Estimated by a model fitted to DFT

- P63/mmc Os(10-11) on P6/mmm HfB2(11-20): surrogate r²SCAN+rVV10 interfacial work of separation 4.96 J/m^2
- I4/mmm TiGa3(001) on Fm-3m Al(100): surrogate r²SCAN+rVV10 interfacial work of separation 2.76 J/m^2